Task: estimate the ML-r2SCAN+rVV10 result for amorphous Ta58Hf22Sb20 oxide (remark: a learned potential made the glass).
Answer: elastic modulus 100 GPa

Task: estimate the ML-r²SCAN result for W40Mo53B7 glass (remark: a learned potential made the glass; the modulus is about 15% above a fully relaxed glass's).
Answer: elastic modulus 203 GPa

Q: What does ML-r2SCAN+rVV10 give for P26Ga18Sb14Te42 glass (remark: a learned potential made the glass)?
A: The elastic modulus is 29.4 GPa.

Task: estimate the ML-r2SCAN+rVV10 result for amorphous Mo88La12 oxide (remark: a learned potential made the glass).
Answer: elastic modulus 42.0 GPa

Q: What does ML-r2SCAN+rVV10 give for Nb44Ni26H30 glass (mass density 2.530 g cm⁻³) (remark: a learned potential made the glass)?
A: The elastic modulus is 182 GPa.

Q: What does ML-r²SCAN give for Ge61B29Zn10 glass (remark: a learned potential made the glass; the modulus is about 15% above a fully relaxed glass's)?
A: The elastic modulus is 97 GPa.

Task: estimate the ML-r2SCAN+rVV10 result for 50.9HfO2–21.2Nb2O5–19.4SiO2–8.5TeO2 glass (mol%) (remark: a learned potential made the glass).
Answer: elastic modulus 90 GPa

Task: estimate the ML-r2SCAN+rVV10 result for Sr36N34Si24C6 glass (mass density 2.467 g cm⁻³) (remark: a learned potential made the glass).
Answer: elastic modulus 67 GPa